# Values estimated by a neural network for possibly hypothetical materials

## Nb5B3 (Pnma)
ML-DFT (r2SCAN) results
plasma frequency: 2.91 eV

## In5Pd5C3N3 (P-1)
ML-DFT (r2SCAN) results
plasma frequency: 3.42 eV

## tetragonal Al$_4$Ga$_4$Sb (I4/mmm, No. 139)
ML-DFT (r2SCAN) results
plasma frequency: 8.99 eV

## cubic HfPdPtAl (F-43m, No. 216)
ML-DFT (r2SCAN) results
plasma frequency: 5.35 eV